# Values estimated by a neural network for real and hypothetical materials (not simulated directly)

- a-Co-B-P (9 at.% B and 8 at.% P, balance Co): ML-r²SCAN (remark: a learned potential made the glass) gravimetric density 8.35 g cm⁻³
- non-crystalline AlSiBBaON (14.3 at.% Al, 12.6 at.% Si, 11.4 at.% B, 3.8 at.% Ba, 38.2 at.% O and 19.7 at.% N): ML-r2SCAN+rVV10 (remark: a learned potential made the glass) gravimetric density 2.99 g cm⁻³
- amorphous Si39W32Ge22Co7 oxide: ML-r2SCAN+rVV10 (remark: a learned potential made the glass) gravimetric density 3.91 g cm⁻³
- a-Nb-B-Ti (15 at.% B and 5 at.% Ti, balance Nb): ML-r²SCAN (remark: a learned potential made the glass) gravimetric density 7.76 g cm⁻³